Surrogate-model predictions

[ML-r2SCAN+rVV10] film of orthorhombic P(010) on tetragonal ZnGeAs2(110): work of separation W_sep = 0.3 J/m^2
[ML-r2SCAN+rVV10] P21/c TaON(111) on P2/c GdTaO4(11-1): work of separation W_sep = 2.4 J/m^2
[ML-r2SCAN+rVV10] Fd-3m LiGa(111) on P42/mnm RuO2(100): work of separation W_sep = 2.6 J/m^2
[ML-r2SCAN+rVV10] film of WC-type MoP(10-11) on orthorhombic YF3(010) (remark: this method failed a lab check: work of separation): work of separation W_sep = 0.7 J/m^2
[ML-r2SCAN+rVV10] film of trigonal Ni2In3(10-10) on rhombohedral MnTiO3(0001) (remark: this method failed a lab check: work of separation): work of separation W_sep = 1.4 J/m^2
[ML-r2SCAN+rVV10] film of FeB-type ZrGe(110) on cubic GaAs(100) (remark: this method failed a lab check: work of separation): work of separation W_sep = 1.6 J/m^2
[ML-r2SCAN+rVV10] film of β-WP2(021) on tetragonal Y2BiO2(001): work of separation W_sep = 2.8 J/m^2
[ML-r2SCAN+rVV10] film of tetragonal Ti2N(110) on fluorite ThO2(111) (remark: this method failed a lab check: work of separation): work of separation W_sep = 2 J/m^2
[ML-r2SCAN+rVV10] film of tetragonal RuIn3(101) on anti-Ruddlesden–Popper Ca4Bi2O(001): work of separation W_sep = 1 J/m^2
[ML-r2SCAN+rVV10] Fm-3m Xe(111) on Pna21 CdP2(100): work of separation W_sep = 0.2 J/m^2
[ML-r2SCAN+rVV10] film of orthorhombic SrRuO3(010) on cubic Si(100) (remark: this method failed a lab check: work of separation): work of separation W_sep = 3.2 J/m^2
[ML-r2SCAN+rVV10] film of tetragonal MgF2(100) on tetragonal Ca3BN3(110): work of separation W_sep = 0.6 J/m^2